Surrogate-model predictions

ML-estimated r²SCAN+rVV10 predicts that Ru(0001)/MoB2(01−12) (rhombohedral MoB2 structure) (remark: this method has passed no lab check, and failed one on pairs that react) has an ideal work of separation (W_sep) of 4.3 J/m^2. ML-estimated r²SCAN+rVV10 predicts that a Pm-3m Sc3InN(110)/Cmcm ZrGe2(021) stack has a separation work of 2.3 J/m^2. ML-estimated r²SCAN+rVV10 predicts that a R-3c InBO3(10-11)/I-42d CuBS2(101) stack has a separation work of 1.2 J/m^2. ML-estimated r²SCAN+rVV10 predicts that a P6_3/mmc Zr(10-10)/P-31m Ta2N(10-10) stack has a separation work of 4.6 J/m^2. ML-estimated r²SCAN+rVV10 gives a Pm-3m YPd3(111)/P-1 Ca2V2O7(100) stack (remark: this method failed a lab check: work of separation) a separation work of 1.5 J/m^2. ML-estimated r²SCAN+rVV10 gives a Pn-3m Ag2O(100)/F-43m CdTe(100) stack a separation work of 1.3 J/m^2. ML-estimated r²SCAN+rVV10 predicts that Imma BaAg2(011) on Pm-3m Pd3Sn(110) has a separation work of 2.2 J/m^2. ML-estimated r²SCAN+rVV10 predicts that Fd-3m YRh2(111) on Fm-3m LiBr(100) (remark: this method failed a lab check: work of separation) has a separation work of 0.9 J/m^2. ML-estimated r²SCAN+rVV10 gives a Cccm SrGa2Te4(010)/P6_3/mmc TlInS2(0001) stack a separation work of 0.7 J/m^2. ML-estimated r²SCAN+rVV10 predicts that a Fm-3m VN(100)/F-43m GaN(100) stack (remark: this method failed a lab check: work of separation) has a separation work of 3 J/m^2. ML-estimated r²SCAN+rVV10 gives P63/mmc Sr(10-10) on Pa-3 PdAs2(111) a separation work of 2.6 J/m^2. ML-estimated r²SCAN+rVV10 gives a Pnma ZrGe(001)/C2/m TiO(001) stack a separation work of 2.3 J/m^2. ML-estimated r²SCAN+rVV10 gives a P2_1/c NdS2(010)/Fm-3m MgS(100) stack a separation work of 0.5 J/m^2. ML-estimated r²SCAN+rVV10 gives an I4/mcm CuAl2(101)/Fm-3m NaCl(100) stack (remark: this method failed a lab check: work of separation) a separation work of 0.3 J/m^2. ML-estimated r²SCAN+rVV10 predicts that a Pmmn Ag3Sn(100)/P2_12_12 Pd7Se4(110) stack has a separation work of 2 J/m^2. ML-estimated r²SCAN+rVV10 predicts that I-42d ZnSnSb2(100) on Fm-3m NaI(100) has a separation work of 0.2 J/m^2.